A fitted model's guesses (not simulated directly).

With ML-DFT (r2SCAN), we obtain for Zr8PtCu2 (Pm-3m) a daylight through a 10 nm film of 20.5 %.
Calculations on Ca9ZrScSi6Ge8 (#63) with ML-DFT (r2SCAN) yield a daylight through a 10 nm film of 29.3 %.
With ML-DFT (r2SCAN), we obtain for Nb4Mo3Ir (#47) a daylight through a 10 nm film of 14.4 %.
With ML-DFT (r2SCAN), we obtain for La3Ni2Ga4 (C2/m) a daylight through a 10 nm film of 25.3 %.
With ML-DFT (r2SCAN), we obtain for Ca6Sn2P (P-62m) a daylight through a 10 nm film of 27.9 %.
With ML-DFT (r2SCAN), we obtain for La5Al5Sn (P-6m2) a daylight through a 10 nm film of 21.1 %.
Calculations on SrFAg2 (#166) with ML-DFT (r2SCAN) yield a daylight through a 10 nm film of 57.5 %.
With ML-r²SCAN+rVV10, we obtain for TaNi4 (#124) a daylight through a 10 nm film of 11.9 %.
Calculations on Pd3Zn (P63/mmc) with ML-DFT (r2SCAN) yield a daylight through a 10 nm film of 23.6 %.
With ML-DFT (r2SCAN), we obtain for Ni2AuIn (#123) a daylight through a 10 nm film of 29.1 %.
Calculations on Ce3Cu3GeB3 (#71) with ML-DFT (r2SCAN) yield a daylight through a 10 nm film of 29.1 %.
Calculations on Mg2Ge3Ir7O19 (P1) with ML-r²SCAN+rVV10 yield a daylight through a 10 nm film of 77.0 %.